Machine-learning estimates, not calculations

compound & functional & remark & result \\
\hline
P63/mmc NiSb(0001) on Pm-3m ErMg(111) & ML-estimated r²SCAN+rVV10 & - & separation work 3.23 J m-2 \\
rock-salt KF(100) with a tetragonal Ba$_3$TiS$_5$(001) overlayer & ML-estimated r²SCAN+rVV10 & - & separation work 0.35 J m-2 \\
P4/mmm MnPt(001) on P-43m Cu3VSe4(100) & ML-estimated r²SCAN+rVV10 & this method failed a lab check: work of separation & separation work 1.83 J m-2 \\
monoclinic TiO(20-1) with a cubic ScAs(100) overlayer & ML-estimated r²SCAN+rVV10 & - & separation work 1.51 J m-2 \\
skutterudite IrSb$_3$(110) with a hexagonal Ru(0001) overlayer & ML-estimated r²SCAN+rVV10 & this method failed a lab check: work of separation & separation work 2.68 J m-2 \\
orthorhombic YCuS$_2$(100) with a scheelite-type CaZnF$_4$(101) overlayer & ML-estimated r²SCAN+rVV10 & - & separation work 1.18 J m-2 \\
R-3m Bi4Se3(0001) on Pca21 ZrO2(100) & ML-estimated r²SCAN+rVV10 & this method failed a lab check: work of separation & separation work 0.37 J m-2 \\
cubic TiRu(100) with a cubic LaMg(110) overlayer & ML-estimated r²SCAN+rVV10 & - & separation work 3.65 J m-2 \\
D03 LaMg$_3$(111) with a tetragonal FePt(101) overlayer & ML-estimated r²SCAN+rVV10 & - & separation work 3.1 J m-2 \\
rhombohedral Al$_2$O$_3$(01-12) with a bcc V(110) overlayer & ML-estimated r²SCAN+rVV10 & this method failed a lab check: work of separation & separation work 2.31 J m-2 \\
Pm-3m VTc(110) on I-42d CuInSe2(101) & ML-estimated r²SCAN+rVV10 & this method failed a lab check: work of separation & separation work 2.35 J m-2 \\
half-Heusler YNiSb(110) with a hexagonal Hf$_5$Si$_3$(10-10) overlayer & ML-estimated r²SCAN+rVV10 & this method failed a lab check: work of separation & separation work 2.88 J m-2 \\
R-3m NaInSe2(11-20) on P42/nmc ZrO2(101) & ML-estimated r²SCAN+rVV10 & - & separation work 0.71 J m-2 \\
Ga(010) deposited on YSi(010) (CrB structure) & ML-estimated r²SCAN+rVV10 & this method has passed no lab check, and failed one on pairs that react & ideal work of separation (W$_{sep}$) 1.9 J m-2 \\
scheelite CaWO$_4$(001) with a hexagonal MgTe(10-10) overlayer & ML-estimated r²SCAN+rVV10 & - & separation work 0.45 J m-2 \\
C2/m CoGe(001) on P4mm BaTiO3(100) & ML-estimated r²SCAN+rVV10 & this method failed a lab check: work of separation & separation work 1.99 J m-2 \\